Si3S4 (Fdd2) (calculated at 300 K) was studied in ML-r2SCAN+rVV10, where its isotope-pure lattice thermal conductivity (LTC) equals 1.94 W/(m·K).
YAu8Sc7S16 (Pm) was studied in ML-r2SCAN+rVV10, where its Tr(κL)/3 of the isotopically pure material at 300 K (BTE, r2SCAN functional) equals 1.10 W/(m·K).
Within ML-r²SCAN, SrInAs (P3m1) (at 300 K) is found to have an isotope-pure lattice thermal conductivity (LTC) of 3.07 W/(m·K).
Within ML-r2SCAN+rVV10, Sr2CaP2 (Ibam) is found to have a Tr(κL)/3 of the isotopically pure material at 300 K (BTE, r2SCAN functional) of 1.91 W/(m·K).
YSb3Te6 (P21/m) (at 300 K) was studied in ML-r2SCAN+rVV10, where its isotope-pure lattice thermal conductivity (LTC) equals 0.86 W/(m·K).
Within ML-r2SCAN+rVV10, spinel MnSc2Se4 is found to have a Tr(κL)/3 of the isotopically pure material at 300 K (BTE, r2SCAN functional) of 6.3 W/(m·K).
Zn7HfPO4N5 (Cc) (calculated at 300 K) was studied in ML-r²SCAN, where its isotope-pure lattice thermal conductivity (LTC) equals 7.9 W/(m·K).
SrTi4SnIrO13 (C2) (calculated at 300 K) was studied in ML-r²SCAN, where its isotope-pure lattice thermal conductivity (LTC) equals 2.67 W/(m·K).
Within ML-r²SCAN, K2LuF5 (Pnma) (calculated at 300 K) is found to have an isotope-pure lattice thermal conductivity (LTC) of 1.31 W/(m·K).
ordered Mg0.375Cd0.625Sb (P1) (temperature: 300) was studied in ML-r2SCAN+rVV10, where its Tr(κL)/3 of the isotopically pure material at 300 K (BTE, r2SCAN functional) equals 1.29 W/(m·K).
Within ML-r²SCAN, AmLi7O12 (R-3) (calculated at 300 K) is found to have an isotope-pure lattice thermal conductivity (LTC) of 2.74 W/(m·K).
Within ML-r²SCAN, ordered Mg2Sn0.25Ge0.75 (P1) (temperature: 300) is found to have a Tr(κL)/3 of the isotopically pure material at 300 K (BTE, r2SCAN functional) of 3.01 W/(m·K).
Within ML-r²SCAN, Ba5Sn2O9 (C2) (temperature: 300) is found to have a Tr(κL)/3 of the isotopically pure material at 300 K (BTE, r2SCAN functional) of 1.39 W/(m·K).
ordered SrSe0.5S0.5 (P-42c) was studied in ML-r²SCAN, where its Tr(κL)/3 of the isotopically pure material at 300 K (BTE, r2SCAN functional) equals 6.8 W/(m·K).
Within ML-r2SCAN+rVV10, Nd2SiI2 (P-3m1) is found to have a Tr(κL)/3 of the isotopically pure material at 300 K (BTE, r2SCAN functional) of 4.8 W/(m·K).
Within ML-r2SCAN+rVV10, NaCuZnSiSe4 (C2) is found to have a Tr(κL)/3 of the isotopically pure material at 300 K (BTE, r2SCAN functional) of 1.29 W/(m·K).
SrCaSc2O5 (P212121) was studied in ML-r²SCAN, where its Tr(κL)/3 of the isotopically pure material at 300 K (BTE, r2SCAN functional) equals 3.08 W/(m·K).
Within ML-r²SCAN, BaV2O6 (Pbcn) (calculated at 300 K) is found to have an isotope-pure lattice thermal conductivity (LTC) of 2.07 W/(m·K).
Hf3Ti3Si10O32 (P312) was studied in ML-r²SCAN, where its Tr(κL)/3 of the isotopically pure material at 300 K (BTE, r2SCAN functional) equals 4.6 W/(m·K).
Within ML-r²SCAN, Zn3Ga3Hg3AsS9 (P1) (calculated at 300 K) is found to have an isotope-pure lattice thermal conductivity (LTC) of 1.55 W/(m·K).
Zn8O7Se (F-43m) was studied in ML-r2SCAN+rVV10, where its Tr(κL)/3 of the isotopically pure material at 300 K (BTE, r2SCAN functional) equals 23.9 W/(m·K).
La2CuFeO6 (R-3) (calculated at 300 K) was studied in ML-r2SCAN+U, where its isotope-pure lattice thermal conductivity (LTC) equals 2.77 W/(m·K).
Within ML-r2SCAN+rVV10, CsNpTl3Pb2Se9S3 (R3m) (temperature: 300) is found to have a Tr(κL)/3 of the isotopically pure material at 300 K (BTE, r2SCAN functional) of 0.36 W/(m·K).
Within ML-r²SCAN, CuBeGePN4 (I-4) (temperature: 300) is found to have a Tr(κL)/3 of the isotopically pure material at 300 K (BTE, r2SCAN functional) of 33 W/(m·K).
Cd2SnGeP4 (I-4) (temperature: 300) was studied in ML-r2SCAN+rVV10, where its Tr(κL)/3 of the isotopically pure material at 300 K (BTE, r2SCAN functional) equals 14.9 W/(m·K).
SrCdCl4 (P2221) was studied in ML-r²SCAN, where its Tr(κL)/3 of the isotopically pure material at 300 K (BTE, r2SCAN functional) equals 0.71 W/(m·K).
Within ML-r2SCAN+U, CdPdO3 (R-3) (at 300 K) is found to have an isotope-pure lattice thermal conductivity (LTC) of 10.8 W/(m·K).
HoAgTe2 (P-421m) was studied in ML-r2SCAN+rVV10, where its Tr(κL)/3 of the isotopically pure material at 300 K (BTE, r2SCAN functional) equals 1.17 W/(m·K).
Sr2Cu2ZrSe5 (C2/m) (calculated at 300 K) was studied in ML-r2SCAN+rVV10, where its isotope-pure lattice thermal conductivity (LTC) equals 1.38 W/(m·K).
Within ML-r²SCAN, LiCdInP2 (P-4m2) is found to have a Tr(κL)/3 of the isotopically pure material at 300 K (BTE, r2SCAN functional) of 6.7 W/(m·K).
NdNb7O19 (P1) (temperature: 300) was studied in ML-r²SCAN, where its Tr(κL)/3 of the isotopically pure material at 300 K (BTE, r2SCAN functional) equals 2.38 W/(m·K).
Within ML-r²SCAN, AuVO4 (C2/c) (calculated at 300 K) is found to have an isotope-pure lattice thermal conductivity (LTC) of 5.6 W/(m·K).